Surrogate-model predictions for known or invented materials (not simulated directly).

With ML-r²SCAN, we obtain for Cr<sub>4</sub>Zn<sub>3</sub>Si (R-3m) a cohesive energy per atom of 2.9 eV/atom.

Calculations on Cd<sub>8</sub>GaMg<sub>4</sub> (Amm2) with ML-r²SCAN yield a cohesive energy per atom of 1.7 eV/atom.

With ML-r²SCAN, we obtain for CrAuAl<sub>2</sub> (Pmmn) a cohesive energy per atom of 3.8 eV/atom.

Calculations on Tl<sub>2</sub>NaF<sub>8</sub> (C2/m) with ML-r²SCAN yield a cohesive energy per atom of 3.0 eV/atom.

Calculations on CuPbS<sub>3</sub> (P2<sub>1</sub>/m) with ML-r2SCAN+rVV10 yield a cohesive energy per atom of 3.5 eV/atom.

With ML-r²SCAN, we obtain for IrGa<sub>2</sub>Al (P6<sub>3</sub>mc) a cohesive energy per atom of 4.6 eV/atom.

With ML-r²SCAN, we obtain for SrRh2Pt (R-3m) a cohesive energy per atom of 5.0 eV/atom.

Calculations on C<sub>20</sub>H<sub>17</sub>NO (P-1) with ML-r²SCAN yield a cohesive energy per atom of 5.1 eV/atom.

Calculations on HgBeSe<sub>2</sub> (P-31m) with ML-r²SCAN yield a cohesive energy per atom of 2.7 eV/atom.

With ML-r²SCAN, we obtain for Y6Sn2ON (Fm-3m) a cohesive energy per atom of 5.3 eV/atom.

Calculations on CaAg2Ga (P4/nmm) with ML-r²SCAN yield a cohesive energy per atom of 2.9 eV/atom.

With ML-r²SCAN, we obtain for KB<sub>8</sub>SnBi<sub>2</sub>La<sub>7</sub> (R3m) a cohesive energy per atom of 5.3 eV/atom.

With ML-r²SCAN, we obtain for MgTaGe<sub>2</sub> (R-3m) a cohesive energy per atom of 4.4 eV/atom.

With ML-r²SCAN, we obtain for La4Ta2MnGe10Rh9 (P-4m2) a cohesive energy per atom of 5.5 eV/atom.

With ML-r²SCAN, we obtain for HfTa<sub>3</sub>As<sub>4</sub> (R-3m) a cohesive energy per atom of 5.9 eV/atom.

Calculations on Cs6Zr2Hg3Mo2Pb3 (P1) with ML-r²SCAN yield a cohesive energy per atom of 2.4 eV/atom.